Surrogate-model predictions

{"formula": "LiCl (100) with a TiAl (110) overlayer", "xc": "ML-r2SCAN+rVV10", "remark": "this method failed a lab check: work of separation", "work of separation [J/m²]": 0.43}
{"formula": "Pnma Ru2Si(010) on I-42d CuBS2(101)", "xc": "ML-r2SCAN+rVV10", "remark": "this method failed a lab check: work of separation", "work of separation [J/m²]": 2.1}